Estimates for ideal, clean interfaces

compound, theory, remark, interfacial work of separation [J m⁻²]
F-43m GaAs(100) on P4/nmm SmSF(001), ML-r2SCAN+rVV10, -, 0.8
orthorhombic ZrPtGe(001)/tetragonal magnesium germanium phosphide (110), ML-r2SCAN+rVV10, this method failed a lab check: work of separation, 1.8
I4/mmm In(110) on C2/m Ga2O3(100), ML-r2SCAN+rVV10, this method failed a lab check: work of separation, 0.5
orthorhombic Pd3B(001)/orthorhombic tantalum(V) nitride (001), ML-r2SCAN+rVV10, this method failed a lab check: work of separation, 2
cubic lanthanum hexaboride (111)/rhombohedral indium fluoride (0001), ML-r2SCAN+rVV10, this method failed a lab check: work of separation, 0.9
cubic lithium(110)/rhombohedral alumina(01-12), ML-r2SCAN+rVV10, this method failed a lab check: work of separation, 1.2
cubic scandium antimonide (100)/rhombohedral barium orthovanadate (0001), ML-r2SCAN+rVV10, this method failed a lab check: work of separation, 0.3
orthorhombic Pt3Ge2(100)/cubic silicon(111), ML-r2SCAN+rVV10, this method failed a lab check: work of separation, 3.2
cubic niobium carbide (100)/hexagonal nickel nitride (0001), ML-r2SCAN+rVV10, -, 3.5
tetragonal diiron boride (101)/orthorhombic Hf3AlN(001), ML-r2SCAN+rVV10, -, 3.9
orthorhombic calcium zirconate (100)/cubic sodium chloride (100), ML-r2SCAN+rVV10, -, 0.5
cubic SrMg(100)/hexagonal yttrium diboride (11-20), ML-r2SCAN+rVV10, -, 2.1
calcium tungstate (001)–beryllium(0001) interface, ML-r2SCAN+rVV10, this method failed a lab check: a work of adhesion's change between two substrates, 0.5
cubic gallium arsenide (100)/cubic silver chloride (110), ML-r2SCAN+rVV10, -, 1.1
tetragonal dicobalt boride (101)/orthorhombic Cu2HgSiS4(010), ML-r2SCAN+rVV10, this method failed a lab check: work of separation, 1.6
P6222 NbSi2(0001) on C2/m Pt3Si(11-1), ML-r2SCAN+rVV10, -, 3.9